# Properties predicted by machine learning for real and hypothetical materials (not simulated directly)

| formula | theory | remark | electron barrier [eV] |
|---|---|---|---|
| CoSi2(111)–1L BiOCl interface | ML-r2SCAN+rVV10 with HSE06 band edges | this method failed a lab check | 0.24 |